## Pnnm Bi2O2S(110) on P4/nmm SrHCl(001)
ML-r²SCAN+rVV10 results
shortest distance across the interface: 2.95 Å